Estimates, from a fitted model

Columns: ML-estimated hardness [GPa]; ML-estimated volume per atom [Å³]; ML-estimated rigidity modulus [GPa]; ML-estimated ΔH_f [eV/at.]; ML-estimated Young's modulus [GPa]
Nb0.99Rh0.01 | 0.99 18.08 34.8 -0.04 86
NiIrAuN | 4.42 12.65 59 0.21 152
Ta0.33Fe0.4455Cu0.0045Al0.22 | 13.2 13.76 108 -0.28 280
ZrPd2Sb | 3.56 17.63 35.1 -0.87 97
Hf5CuSi3 | 9.0 17.41 95 -0.76 232
AlC3Mo4 | 5.8 11.63 115 -0.20 293
Li6.67Sn1.96Si0.04 | 2.06 17.92 20.9 -0.41 48.7
Nb5SiN2 | 14.5 13.62 132 -0.93 344
Gd5Mg5Al12Mn4Si6 | 5.7 17.95 62 -0.44 149
Sn3.36Ge0.84Se | 1.75 26.4 20.7 -0.20 56
La0.4Y2.6NbO7 | 8.4 13.45 76 -3.66 193
Zr2Nb2C3 | 13.2 13.53 135 -0.87 337
GeNb2 | 9.9 16.81 100 -0.47 261
SmCo2Si2 | 8.6 15.21 92 -0.74 231
I4/mcm Cr5SiB2 | 15.4 10.28 157 -0.38 377
Tl4PbCl3 | 0.334 30.0 8.4 -0.80 22.1
BaNdCuS3 | 2.73 23.9 30.6 -1.93 76
P-3m1 YbCd2Bi2 | 1.23 29.6 17.3 -0.39 45.9
YNbTi | 2.08 22.1 28.6 -0.02 76
Sr2C | 1.93 29.7 15.1 -0.01 37.8
AuBAs | 6.9 15.63 56 0.11 141
Ge0.916Sn0.0796Se | 1.33 23.8 17.5 -0.29 42.2
Ir5W | 5.7 14.31 216 -0.20 536
NdOsIn3 | 3.56 22.3 43.0 -0.39 111
Hf4O3 | 13.1 13.63 105 -2.42 262
HfNbF | 6.3 16.19 72 -1.64 187
P-62m LiPrGe | 3.73 22.4 40.4 -0.74 93
P3S12Pb5F | 1.20 23.6 15.0 -0.58 37.2
TiW2 | 8.8 16.47 101 -0.02 265
Ta0.89Re0.11 | 4.44 17.70 85 -0.11 227
Sn0.4ZnSi0.6S4Cu2 | 3.75 18.89 32.6 -0.65 86
C3N | 16.1 11.20 34.5 0.19 84